Values estimated by a neural network for known or invented materials (not calculations)

With ML-r2SCAN+rVV10, we obtain for amorphous LiAsSe (atomic ratio Li:As:Se = 20:40:40) (remark: a learned potential made the glass) a mass density of 4.37 g/cm³.
With ML-DFT-r2SCAN, we obtain for DyInS2 (space group R-3m) a modulus of rigidity (G) of 26.5 GPa.
With ML-r2SCAN and PBEsol+U, we obtain for LaMoBO6 (space group P2_1/c, No. 14) a static εr of 12.9.
Calculations on a dilute Y solute in Cr (space group Im-3m) with ML-DFT-r2SCAN yield an enthalpy of solution from the pure element of 3.23 eV.
Calculations on the (11-20) facet of Mg2HgTe3 (magnesium mercury telluride) (space group P3_1, No. 144) with ML-DFT-r2SCAN yield a surface energy of 0.27 J/m^2.
With ML-r2SCAN+rVV10, we obtain for amorphous germanium hafnium indium oxide (Hf/(Ge+Hf+In) = 0.39, In/(Ge+Hf+In) = 0.21) (remark: a learned potential made the glass) a ΔEf of -2.51 eV/atom.
With ML-DFT-r2SCAN, we obtain for the (110) facet of BiCu3S4 (bismuth copper sulfide) (space group I-42m, No. 121) a surface energy of 0.31 J/m^2.
With an ML model of a dielectric-dependent hybrid with spin–orbit coupling, we obtain for KTaO3/BaTi0.75Ge0.25O3 on K0.5Na0.5NbO3(001) (remark: this method failed a lab check) a VBO (KTaO3 relative to BaTi0.75Ge0.25O3) of -0.38 eV.
Calculations on amorphous Hf–Se–S (44 at.% Hf, 31 at.% Se and 25 at.% S) with ML-r2SCAN+rVV10 (remark: a learned potential made the glass) yield a ΔEf of -1.38 eV/atom.
With ML-DFT-r2SCAN, we obtain for MgRh6SnSb3 (magnesium rhodium tin antimonide) (space group P-6m2, No. 187) a modulus of rigidity (G) of 56 GPa.
Calculations on S vacancy in GeS2 (space group P42/nmc) with ML-r2SCAN+rVV10 with HSE06 band edges (remark: further charges may be stable) yield a (0/−1) acceptor level above the valence band of 1.60 eV.
With ML-DFT-r2SCAN, we obtain for LaMg2CuSi (lanthanum magnesium copper silicide) (space group I4mm, No. 107) a bulk elastic modulus of 66 GPa.
With ML-r2SCAN+rVV10 with HSE06 band edges, we obtain for a Ni(001) coating on rock salt-type BaO(001) an electron injection barrier of 1.14 eV.
With ML-DFT-PBEsol, we obtain for Tl2TbTaO4 (thallium terbium tantalum oxide) (space group R3, No. 146) a modulus of rigidity (G) of 28.3 GPa.
Calculations on SrCaTi2N4 (strontium calcium titanium nitride) (space group P4mm, No. 99) (at 300 K) with ML-DFT-r2SCAN yield a phonon thermal conductivity of the isotopically pure crystal of 6.2 W/(m K).
With ML-r2SCAN with HSE06's shift, we obtain for amorphous Zr62Mg23Hf15 oxynitride with 50% N (remark: a learned potential made the glass; this method failed a lab check) a predicted band gap energy by the Tauc method of 3.12 eV.